Machine-learning estimates, not calculations

ML-predicted r2SCAN+rVV10 predicts that P63/mcm Ti5Si3(10-10) on R-3 ZnSnF6(01-12) (remark: this method failed a lab check: work of separation) has a work of separation (WoS) of 3.6 J m⁻². ML-predicted r2SCAN+rVV10 predicts that L12 CuAu₃(110) deposited on cubic Ag₂O(110) (remark: this method failed a lab check: work of separation) has a work of separation (WoS) of 2.17 J m⁻². ML-predicted r2SCAN+rVV10 gives tetragonal TaP(001) deposited on tetragonal LaCuOSe(102) (remark: this method failed a lab check: work of separation) a work of separation (WoS) of 2.18 J m⁻². ML-predicted r2SCAN+rVV10 gives bcc Nb(110) deposited on orthorhombic Pd₃S(001) a work of separation (WoS) of 3.84 J m⁻². ML-predicted r2SCAN+rVV10 predicts that Fm-3m Pt(111) on Pm-3m ErMg(111) has a work of separation (WoS) of 4.83 J m⁻². ML-predicted r2SCAN+rVV10 predicts that rutile RuO₂(110) deposited on tetragonal InGaP₂(001) [zincblende (100)] (remark: this method failed a lab check: work of separation) has a work of separation (WoS) of 1.41 J m⁻². ML-predicted r2SCAN+rVV10 predicts that cubic Ca(110) deposited on cubic TiIr₃(100) has a work of separation (WoS) of 3.09 J m⁻². ML-predicted r2SCAN+rVV10 predicts that hexagonal ScB₂(0001) deposited on cubic HfRu(100) has a work of separation (WoS) of 6.21 J m⁻². ML-predicted r2SCAN+rVV10 gives tetragonal TiAl₃(001) deposited on cubic NbC(100) a work of separation (WoS) of 2.75 J m⁻². ML-predicted r2SCAN+rVV10 predicts that bcc Cr(110) deposited on C-type Dy₂O₃(110) (remark: this method failed a lab check: work of separation) has a work of separation (WoS) of 2.03 J m⁻². ML-predicted r2SCAN+rVV10 gives P63/mmc NbSe2(0001) on P21 Te2O5(100) (remark: this method failed a lab check: work of separation) a work of separation (WoS) of 0.39 J m⁻². ML-predicted r2SCAN+rVV10 predicts that Pm-3n W(110) on Fm-3m Al(110) has a work of separation (WoS) of 4.29 J m⁻². ML-predicted r2SCAN+rVV10 predicts that the La(111)/BeAl₂O₄(101) interface (remark: this method failed a lab check: a work of adhesion's change between two substrates) has an interfacial cleavage energy of 1.76 J m⁻². ML-predicted r2SCAN+rVV10 gives half-Heusler NbFeSb(110) deposited on cubic GaSb(110) a work of separation (WoS) of 2.41 J m⁻². ML-predicted r2SCAN+rVV10 gives hexagonal Zr(101̄0) deposited on body-centered tetragonal In(001) a work of separation (WoS) of 2.52 J m⁻². ML-predicted r2SCAN+rVV10 gives monoclinic TiO(001) deposited on hexagonal Zr(0001) a work of separation (WoS) of 2.81 J m⁻². ML-predicted r2SCAN+rVV10 gives Pmn21 Ag3AsS4(010) on P21/m PbTi3O7(001) a work of separation (WoS) of 0.61 J m⁻². ML-predicted r2SCAN+rVV10 predicts that Fm-3m ScAs(100) on Pnnm PtGe2(110) has a work of separation (WoS) of 1 J m⁻². ML-predicted r2SCAN+rVV10 predicts that P-3m1 Sb2Te(0001) on Pm-3m HoRh(111) has a work of separation (WoS) of 2.24 J m⁻². ML-predicted r2SCAN+rVV10 predicts that cubic Laves phase YPt₂(100) deposited on monoclinic CoGe(110) has a work of separation (WoS) of 2.86 J m⁻². ML-predicted r2SCAN+rVV10 predicts that Fd-3m Fe3O4(100) on P-43m Cu3TaSe4(110) (remark: this method failed a lab check: work of separation) has a work of separation (WoS) of 0.72 J m⁻². ML-predicted r2SCAN+rVV10 predicts that cubic MgAu(100) deposited on α-Ga(111) has a work of separation (WoS) of 1.81 J m⁻². ML-predicted r2SCAN+rVV10 gives the Fe(110)/B-terminated ZrB₂(0001) interface (remark: this method has passed no lab check, and failed one on pairs that react) an interfacial cleavage energy of 5.28 J m⁻². ML-predicted r2SCAN+rVV10 predicts that delafossite PtCoO₂(0001) deposited on monoclinic Cu₂SiS₃(010) (remark: this method failed a lab check: work of separation) has a work of separation (WoS) of 3.39 J m⁻². ML-predicted r2SCAN+rVV10 gives tetragonal TaP(103) deposited on B2 VTc(110) a work of separation (WoS) of 4.16 J m⁻². ML-predicted r2SCAN+rVV10 gives Pu2C3-type Y₂C₃(110) deposited on tetragonal TiAl(001) a work of separation (WoS) of 2.63 J m⁻². ML-predicted r2SCAN+rVV10 gives hexagonal NiSb(101̄1) deposited on trigonal MgBr₂(0001) (remark: this method failed a lab check: work of separation) a work of separation (WoS) of 0.39 J m⁻². ML-predicted r2SCAN+rVV10 gives hexagonal Cr₂AlC(0001) deposited on cubic LaMg(110) a work of separation (WoS) of 3.04 J m⁻². ML-predicted r2SCAN+rVV10 predicts that monoclinic Co₂Al₉(101) deposited on body-centered tetragonal In(101) has a work of separation (WoS) of 1.97 J m⁻². ML-predicted r2SCAN+rVV10 gives hexagonal LaGa₂(101̄1) deposited on half-Heusler NbFeSb(110) (remark: this method failed a lab check: work of separation) a work of separation (WoS) of 2.61 J m⁻². ML-predicted r2SCAN+rVV10 gives Fm-3m NaF(100) on P63mc BeO(10-10) a work of separation (WoS) of 0.62 J m⁻². ML-predicted r2SCAN+rVV10 predicts that tetragonal Zr₂Si(101) deposited on cubic Si(110) (remark: this method failed a lab check: work of separation) has a work of separation (WoS) of 2.91 J m⁻².